Surrogate-model predictions

* monoclinic HfO2 (P21/c), Mn on Hf's site next to interstitial F: ML-predicted hybrid DFT (HSE06) binding energy (positive if they attract) (between neutral defects) 0.79 eV
* hexagonal GaN, pair made of a Mn-on-Ga substitution and a Fe-on-Ga substitution: ML-hybrid DFT (HSE06) binding energy (positive if they attract) (Fe_Ga(0) + Mn_Ga(+1) → Fe_Ga–Mn_Ga(+1)) 0.28 eV
* 4H-SiC, pair made of an Y-on-Si substitution and a C antisite on the Si site: ML-predicted hybrid DFT (HSE06) binding energy (positive if they attract) (C_Si(0) + Y_Si(+1) → C_Si–Y_Si(+1)) 1.07 eV
* diamond cubic Si, pair made of an O interstitial defect and a Cl interstitial defect: ML-hybrid DFT (HSE06) binding energy (positive if they attract) (Cl_i(+1) + O_i(0) → Cl_i–O_i(+1)) 0.72 eV